# Machine-learning estimates for possibly hypothetical materials

Calculations on Ca2MgP2 (space group P2_1/c, no. 14) with ML-r2SCAN meta-GGA yield an electron effective mass of 0.83 m0. Calculations on Ge7As2S11 (space group P-1, no. 2) with ML-HSE06 with spin-orbit coupling where it matters, over all directions yield an electron effective mass of 0.79 m0. Calculations on LiTl3Ge2S6 (space group C2, no. 5) with ML-r2SCAN meta-GGA yield an electron effective mass of 0.65 m0. Calculations on HgGa2Te2 (space group P-6m2, no. 187) with ML-r2SCAN meta-GGA yield an electron effective mass of 0.243 m0.